crystal & symmetry & case & theory & remark & transition level above valence band (+1/0) [eV] \\
\hline
SrO & Fm$\bar{3}$m, No. 225 & Ho at the Sr position & ML-HSE06 & further charges may be stable; 4f levels left out & 4.9 \\
BaAg$_{2}$Se$_{2}$ & Pnma, No. 62 & Nd at the Ag position & ML-r2SCAN with HSE06 band edges & further charges may be stable; 4f levels left out & 1.5 \\
CaTiF$_{6}$ & R$\bar{3}$m, No. 166 & vacancy on the F sublattice & ML-r2SCAN with HSE06 band edges & further charges may be stable & 5.3 \\
Hg$_{2}$MgSe$_{3}$ & Cc, No. 9 & vacancy on the Se sublattice & ML-r2SCAN+rVV10 with HSE06 band edges & further charges may be stable & 0.9 \\
MgGa$_{2}$S$_{4}$ & R$\bar{3}$m, No. 166 & vacancy on the Mg sublattice & ML-r2SCAN+rVV10 with HSE06 band edges & further charges may be stable & 0.5 \\
LuVSe4 & I41/amd & Br on Se's site & ML-r2SCAN with HSE06 band edges & further charges may be stable & 1.0 \\
VO(PO4) & P4/n & Br on O's site & ML-HSE06 & further charges may be stable & 1.5 \\
GaS & P$\bar{3}$c1, No. 165 & H at an interstitial site & ML-DD-RSH-CAM & further charges may be stable & 1.6 \\